Values estimated by a neural network

[ML-r2SCAN] monoclinic Ca6InAs4Pt7Rh8 [No. 6]: lowest unscreened intraband plasma energy over electric-field directions = 2.3 eV
[ML-r2SCAN] trigonal Ag6Ir2Pt [No. 164]: lowest unscreened intraband plasma energy over electric-field directions = 4.3 eV
[ML-r2SCAN] tetragonal La2HfGe3Al4 [No. 115]: lowest unscreened intraband plasma energy over electric-field directions = 2.6 eV
[ML-r2SCAN] Hf3TiCuNi3Au [P3m1]: lowest unscreened intraband plasma energy over electric-field directions = 2.3 eV
[ML-r2SCAN] Ba2Sr3La2Ti3 [Pmna]: lowest unscreened intraband plasma energy over electric-field directions = 1.2 eV
[ML-r2SCAN] trigonal La11InSi3Ge6Ru3 [No. 157]: lowest unscreened intraband plasma energy over electric-field directions = 1.1 eV
[ML-r2SCAN] orthorhombic Mg2Ru3Si5 [No. 72]: lowest unscreened intraband plasma energy over electric-field directions = 1.3 eV
[ML-r2SCAN] tetragonal Sr2AuAl3Sn4 [No. 115]: lowest unscreened intraband plasma energy over electric-field directions = 1.5 eV
[ML-r2SCAN] orthorhombic LaRhPdAl5 [No. 44]: lowest unscreened intraband plasma energy over electric-field directions = 4.1 eV
[ML-r2SCAN] BaB2C2 [P4/mbm]: lowest unscreened intraband plasma energy over electric-field directions = 1.1 eV
[ML-r2SCAN] trigonal YMn3Cr2Si2C [No. 162]: lowest unscreened intraband plasma energy over electric-field directions = 1.6 eV
[ML-r2SCAN] tetragonal VTe4Zn2In [No. 123]: lowest unscreened intraband plasma energy over electric-field directions = 1.0 eV
[ML-r2SCAN] monoclinic Hf2TiC2 [No. 15]: lowest unscreened intraband plasma energy over electric-field directions = 3.0 eV
[ML-r2SCAN] tetragonal Sr4Ca5 [No. 139]: lowest unscreened intraband plasma energy over electric-field directions = 3.1 eV
[ML-r²SCAN+rVV10] trigonal LaLiC [No. 156]: lowest unscreened intraband plasma energy over electric-field directions = 1.8 eV
[ML-r2SCAN] MnSi2Ni9 [Pmmn]: lowest unscreened intraband plasma energy over electric-field directions = 2.8 eV